Estimates for ideal, clean interfaces

According to ML-estimated r²SCAN+rVV10, a SrPd2(100) (Fd-3m)/ZnSiAs2(100) (I-42d) stack (remark: this method failed a lab check: work of separation) has a work per unit area to separate the interface into two free surfaces of 1.8 J m-2. At the ML-estimated r²SCAN+rVV10 level, an YRh2(100) (Fd-3m)/CaTiO3(100) (Pnma) stack (remark: this method failed a lab check: work of separation) shows a work per unit area to separate the interface into two free surfaces of 1.8 J m-2. According to ML-estimated r²SCAN+rVV10, a CuAl2(101) (I4/mcm)/FePt(101) (P4/mmm) stack has a work per unit area to separate the interface into two free surfaces of 3.5 J m-2. According to ML-estimated r²SCAN+rVV10, Fm-3m Cu(110) on Pm-3m ThRh3(111) has a work per unit area to separate the interface into two free surfaces of 3.4 J m-2.